# ML estimates

[ML-r2SCAN] film of TaCa on a-Al2O3 (remark: a learned potential made the glass; this method failed a lab check): EWF = 3.26 eV